Estimated by a model fitted to DFT

Compound  Theory  Remark  Work of separation [J/m²]
TiW(110) [Fd-3m] [bcc (110)] grown on CuGaSe2(110) [I-42d]  ML-predicted r2SCAN+rVV10  this method failed a lab check: work of separation  2.6
Fm-3m Co2MnGa(110) on P-4m2 HgCdTe2(100) [zincblende (110)]  ML-predicted r2SCAN+rVV10  this method failed a lab check: work of separation  1.5
Nb(110) [Im-3m] grown on NbP(001) [I4_1md]  ML-predicted r2SCAN+rVV10  -  4.6
MoO2(100) [P4_2/mnm] grown on BiCuS2(001) [Pnma]  ML-predicted r2SCAN+rVV10  this method failed a lab check: work of separation  0.3
ScGe(111) [Cmcm] grown on BaCu2Se2(001) [Pnma]  ML-predicted r2SCAN+rVV10  this method failed a lab check: work of separation  1.6
Fd-3m Ge(100) on Pm-3m ScF3(110)  ML-predicted r2SCAN+rVV10  -  0.5
I4/m Ta4N5(001) on Pmn21 AgCd2GaS4(100)  ML-predicted r2SCAN+rVV10  this method failed a lab check: work of separation  1.3
Co2AlSi2(0001) [P-3m1] grown on CaSO4(001) [Cmcm]  ML-predicted r2SCAN+rVV10  this method failed a lab check: work of separation  0.3
Cu(111) [Fm-3m] grown on LaRh(001) [Cmcm]  ML-predicted r2SCAN+rVV10  -  2.5
OsAl2(110) [I4/mmm] grown on BaAl2Te4(100) [P4/nbm]  ML-predicted r2SCAN+rVV10  -  1.3
P-4m2 InGaP2(112) [zincblende (110)] on Fd-3m MgAl2O4(110)  ML-predicted r2SCAN+rVV10  -  1.2
I-42d CuGaSe2(101) on Fm-3m Ar(100)  ML-predicted r2SCAN+rVV10  -  0.1
Ti2AlN(0001) [P6_3/mmc] grown on NbGa3(112) [I4/mmm]  ML-predicted r2SCAN+rVV10  -  4
NbN(10-12) [P-6m2] grown on VN(100) [Fm-3m]  ML-predicted r2SCAN+rVV10  -  3.5
CoSi(110) [P2_13] grown on K2Pt(110) [Fm-3m]  ML-predicted r2SCAN+rVV10  this method failed a lab check: work of separation  1.6
Ba(110)–OsO2(110) (rutile type) interface  ML-predicted r2SCAN+rVV10  this method has passed no lab check, and failed one on pairs that react  2.8
RbTbSe2(10-11) [R-3m] grown on La2O2Se(01-11) [P-3m1]  ML-predicted r2SCAN+rVV10  -  0.6
ScAl3(100) [Pm-3m] grown on HfZrO4(101) [P-1] [baddeleyite (-101)]  ML-predicted r2SCAN+rVV10  this method failed a lab check: work of separation  1.5
GaAs(110) [F-43m] grown on LaInO3(100) [Pnma]  ML-predicted r2SCAN+rVV10  -  1.4
Pd16S7(110) [I-43m] grown on Pd3S(110) [Cmcm]  ML-predicted r2SCAN+rVV10  -  2.7
Be(0001)–WSi2(001) (molybdenum disilicide type) interface  ML-predicted r2SCAN+rVV10  this method has passed no lab check, and failed one on pairs that react  2.5
Al3Sc(111)–HfO2(001) (tetragonal zirconia structure) interface  ML-predicted r2SCAN+rVV10  this method failed a lab check: a work of adhesion's change between two substrates  1.3
V2B3(111) [Cmcm] grown on SrMg2As2(0001) [P-3m1]  ML-predicted r2SCAN+rVV10  this method failed a lab check: work of separation  1.5
Hf3Si2(100) [P4/mbm] grown on Tm(10-10) [P6_3/mmc]  ML-predicted r2SCAN+rVV10  -  3
Sr3V2O8(01-12) [R-3m] grown on BeO(11-20) [P6_3mc]  ML-predicted r2SCAN+rVV10  -  0.8
Nb2C(011) [Pnma] grown on MoN(10-10) [P6_3mc]  ML-predicted r2SCAN+rVV10  -  3.4
ZrGe2(001) [Cmcm] grown on TaRu(101) [P4/mmm]  ML-predicted r2SCAN+rVV10  -  3.7
P63/mcm Hf5Si3(10-10) on Fm-3m Ni(100)  ML-predicted r2SCAN+rVV10  -  4.9
PbF2(111) [Fm-3m] grown on KAlF4(001) [P4/mbm]  ML-predicted r2SCAN+rVV10  -  0.2
GeSe(100) [Pnma] grown on PtO2(100) [Pnnm]  ML-predicted r2SCAN+rVV10  -  1.8
Pnma YScO3(100) on P-4m2 AlGaAs2(112) [zincblende (110)]  ML-predicted r2SCAN+rVV10  -  1.6
MgB2(0001) [P6/mmm] grown on NdMg2(111) [Fd-3m]  ML-predicted r2SCAN+rVV10  -  4.1